Learned estimates of DFT results for possibly hypothetical materials (not calculations):

Task: estimate the ML-r2SCAN+rVV10 result for orthorhombic Ca$_2$La$_2$GaTeSe$_2$ (#65).
Answer: predicted band-gap energy 0.00 eV